Rough figures, taken from calculations and perturbed at random

{"formula": "baddeleyite-type hafnia", "case": "complex formed by a substitutional Zr impurity at the Hf site and a Li interstitial defect (Zr_Hf–Liᵢ)", "xc": "approximate HSE06", "Eb for Zr_Hf× + Liᵢ• -> (Zr_Hf–Liᵢ)• (positive = bound) [eV]": -0.29}